Machine-learning estimates, not calculations

{"compound": "VP (10-10)/SiTe2 (0001) interface", "method": "estimated r2SCAN+rVV10", "work of separation [J/m²]": 0.89}
{"compound": "FeCo (110)/BaBr2 (100) interface", "method": "estimated r2SCAN+rVV10", "remark": "this method failed a lab check: work of separation", "work of separation [J/m²]": 0.69}
{"compound": "Fm-3m SrF2(111) on Fm-3m BaTe(100)", "method": "estimated r2SCAN+rVV10", "work of separation [J/m²]": 0.38}
{"compound": "Fm-3m GdSb(100) on I4/m Nb4N5(100)", "method": "estimated r2SCAN+rVV10", "work of separation [J/m²]": 1.83}
{"compound": "NdCd (111)/W2C (010) interface", "method": "estimated r2SCAN+rVV10", "work of separation [J/m²]": 3.63}
{"compound": "V3B4 (001)/Pd3Sn (111) interface", "method": "estimated r2SCAN+rVV10", "work of separation [J/m²]": 3.88}
{"compound": "I-4 Ni3P(110) on P4/nmm TaMoN(001)", "method": "estimated r2SCAN+rVV10", "work of separation [J/m²]": 2.24}
{"compound": "KSmS2 (0001)/GaS (0001) interface", "method": "estimated r2SCAN+rVV10", "work of separation [J/m²]": 0.2}